Estimates, from a fitted model

ML-estimated longitudinal sound velocity [mm/μs]:
Ti2AlC0.25N0.75 = 8.8
hexagonal Si<sub>0.69</sub>Pd<sub>0.31</sub>B<sub>0.015</sub>C<sub>1.017</sub> (P6<sub>3</sub>mc, hexagonal) = 8.5